1. Sr$_{3}$VSb$_{3}$ in #62, 300 K: ML-r2SCAN lattice thermal conductivity κ$_{l}$ in the absence of isotopic disorder 1.60 W/m-K